Mg2H8I3N2Cl3 [P1, triclinic] | ML-r²SCAN+rVV10 | hole density-of-states effective mass 4.4 m₀
C18H30Ag6Sb4O18Se2 [P-1] | ML-r²SCAN+rVV10 | hole density-of-states effective mass 6.4 m₀